Estimates for ideal, clean interfaces

GdInO$_{3}$(11$\bar{2}$0) deposited on CuSbS$_{2}$(001) | surrogate r2SCAN+rVV10 | work of separation (WoS): 0.89 J/m2
Pnma TiSi(001) on P4/ncc Sr3SiO5(101) | surrogate r2SCAN+rVV10 (remark: this method failed a lab check: work of separation) | work of separation (WoS): 1.65 J/m2